Estimates, from a fitted model

# ML-estimated c-axis length [Å]; ML-estimated thermal conductivity [W/(m K)]; ML-estimated Young's modulus [gigapascals]
tetragonal NaTa4O5F (P4/mmm): 10.12, 10.3, 241
hexagonal NbPOs (P-62m): 3.612, 9.3, 308
hexagonal Cr2As0.55S0.45C (P6_3/mmc): 10.05, 9.7, 242
trigonal NaSrNiF6 (P-31c): 8.55, 2.21, 55
tetragonal NiTl2Te4 (I-4): 10.61, 4.74, 32.0
rhombohedral Sr4NbMn3O12 (R-3m): 17.47, 2.03, 192
tetragonal Dy2IrZn4Ge2 (I4/mmm): 9.43, 15.4, 144
P63/mmc AuBO: 7.72, 7.9, 78
tetragonal BaMn1.9Fe0.1As2 (I4/mmm): 14.10, 2.05, 71
tetragonal Fe3.5Ge0.5N0.86 (I4/mcm): 6.55, 7.2, 200
tetragonal AgOsCl6 (P-4c2): 13.01, 0.95, 18.9
tetragonal WNiC2 (P4/nmm): 7.60, 25.5, 371
tetragonal ScGeSb (P4/nmm): 7.21, 20.3, 122
hexagonal Mg5Al3 (P6_3/mcm): 7.89, 51, 63
rhombohedral GeBH6N3F4 (R3m): 11.35, 1.77, 35.1
I4/mmm Pb2NiO2Br2: 15.69, 1.28, 41.3